# Machine-learning estimates for possibly hypothetical materials (not calculations)

Calculations on 4H-SiC covered by a-Ta₀.₆Zr₀.₄O₂.₃ with ML-r2SCAN with hybrid band edges (remark: a learned potential made the glass; this method failed a lab check) yield an electron barrier of 0.33 eV. With ML-r2SCAN with hybrid band edges, we obtain for GaN covered by a-Y₀.₇Ge₀.₃O₁.₄₁N₀.₁₆ (remark: a learned potential made the glass; this method failed a lab check) an electron barrier of 1.38 eV.